an ML model of a learned potential gives a-La2O3-TiO2-SiO2 (33.1 mol% SiO2 and 27.4 mol% La2O3, balance TiO2) a ρ of 4.8 g/cc.